Output of a DFT surrogate for possibly hypothetical materials (not calculations):

Formula & Method & Remark & Static dielectric constant \\
\hline
amorphous 39.9Al$_2$O$_3$-35BaO-25.2SiO$_2$ (mol%) & ML-r2SCAN & a learned potential made the glass & 9.1 \\
amorphous Sn46Zr27Ge27 oxide & ML-r2SCAN & a learned potential made the glass & 14.4 \\
amorphous B$_{21}$C$_{73}$H$_6$ (density 3.063 g/cm³) & ML-r2SCAN & a learned potential made the glass & 12.8 \\
amorphous Si40Cu31Sr21Al8 oxide & ML-r2SCAN & a learned potential made the glass & 8.5 \\
amorphous 41.8Ga$_2$O$_3$-41.1TiO$_2$-17PbO (mol%) & ML-r2SCAN & a learned potential made the glass & 16.5 \\
amorphous Al$_{0.81}$Sr$_{0.19}$O$_{1.022}$N$_{0.255}$ & ML-r2SCAN & a learned potential made the glass & 9.7 \\
amorphous Nb61Ta15Bi14Ge10 oxide & ML-r2SCAN & a learned potential made the glass & 21.5 \\
amorphous 46Ta$_2$O$_5$-38.7HfO$_2$-15.3Al$_2$O$_3$ (mol%) & ML-r2SCAN & a learned potential made the glass & 15.9 \\
amorphous B$_{0.78}$Si$_{0.14}$Hf$_{0.08}$O$_{0.568}$N$_{0.695}$ & ML-r2SCAN & a learned potential made the glass & 5.96 \\
amorphous In60Co28P12 oxide & ML-r2SCAN & a learned potential made the glass & 14.0 \\
amorphous 77.1SnO$_2$·11.7In$_2$O$_3$·11.2ZnO & ML-r2SCAN & a learned potential made the glass & 15.0 \\
amorphous Hf$_{0.61}$Mg$_{0.39}$O$_{1.315}$N$_{0.197}$ & ML-r2SCAN & a learned potential made the glass & 17.5 \\
amorphous 70Na$_2$O-30Ta$_2$O$_5$ (mol%) & ML-r2SCAN & a learned potential made the glass & 10.7 \\
amorphous 79.5HfO$_2$-15.1Ta$_2$O$_5$-5.4Nb$_2$O$_5$ (mol%) & ML-r2SCAN & a learned potential made the glass & 19.3 \\
amorphous Al79La21 oxide & ML-r2SCAN & a learned potential made the glass & 12.1 \\
amorphous Si56B18Ca13Y13 oxide & ML-r2SCAN & a learned potential made the glass & 6.58 \\
amorphous Si63P26Al11 oxide & ML-r2SCAN & a learned potential made the glass & 4.10 \\
amorphous As$_{42}$Si$_{20}$Te$_{38}$ & ML-r2SCAN & a learned potential made the glass & 14.8 \\
amorphous Ge$_{33}$Si$_{26}$Ta$_{34}$Se$_7$ & ML-r2SCAN & a learned potential made the glass & 18.6 \\
amorphous Si$_{0.85}$Sn$_{0.15}$O$_{0.839}$N$_{0.774}$ & ML-r2SCAN & a learned potential made the glass & 8.0 \\
amorphous 73.4HfO$_2$-14.6Al$_2$O$_3$-12Ta$_2$O$_5$ (mol%) & ML-r2SCAN & a learned potential made the glass & 16.9 \\
amorphous 67.5SiO$_2$-17.9P$_2$O$_5$-14.6Al$_2$O$_3$ (mol%) & ML-r2SCAN & a learned potential made the glass & 4.25 \\
amorphous Si52Hf33Al15 oxide & ML-r2SCAN & a learned potential made the glass & 7.7 \\
amorphous 36.9Ta$_2$O$_5$-52.5TiO$_2$-5Al$_2$O$_3$-5.7SiO$_2$ (mol%) & ML-r2SCAN & a learned potential made the glass & 19.6 \\
amorphous Ti$_{0.73}$Al$_{0.27}$O$_{0.461}$N$_{0.936}$ & ML-r2SCAN & a learned potential made the glass & 28.0 \\
amorphous 56WO$_3$-44TiO$_2$ (mol%) & ML-r2SCAN & a learned potential made the glass & 15.9 \\
amorphous Hf50Al26Ni24 oxide & ML-r2SCAN & a learned potential made the glass & 15.6 \\
amorphous As$_{43}$Si$_{22}$Te$_{35}$ & ML-r2SCAN & a learned potential made the glass & 14.4 \\
amorphous 83.7WO$_3$-16.3Sc$_2$O$_3$ (mol%) & ML-r2SCAN & a learned potential made the glass & 11.1 \\
amorphous In$_{18}$Se$_{23}$Sn$_{59}$ & ML-r2SCAN & a learned potential made the glass & 33.0 \\
amorphous 68.4ZrO$_2$-23.7Al$_2$O$_3$-7.9Sc$_2$O$_3$ (mol%) & ML-r2SCAN & a learned potential made the glass & 18.0 \\
amorphous 55Bi$_2$O$_3$-38.8GeO$_2$-6.2HfO$_2$ (mol%) & ML-r2SCAN & a learned potential made the glass & 22.1 \\